BaTi2F11 (#46) | ML-r²SCAN+U and HSE06 | reflectance below the gap 0.0428
Rb2Hg(SeO3)2 (#166) | ML-r2SCAN | reflectance below the gap 0.083
BRuO4 (#14) | ML-PBEsol+U | reflectance below the gap 0.345
BiSrO(PO4) (P21/c) | ML-HSE06 | reflectance below the gap 0.085